Values estimated by a neural network

ML-r2SCAN+U run on V2Cu3Fe4O14 (#2), (1-11)-oriented surface finished: surface energy = 0.85 J/m2